{"formula": "ZnS (zinc monosulfide)", "sg": "F-43m, No. 216", "case": "(110) surface plane, from the bulk band edges", "xc": "ML-r2SCAN meta-GGA", "E_vac − E_VBM [eV]": 6.31}
{"formula": "LiSc2BiTeSe4", "sg": "P1, No. 1", "xc": "ML-r2SCAN+rVV10", "estimated band gap Eg [eV]": 1.16}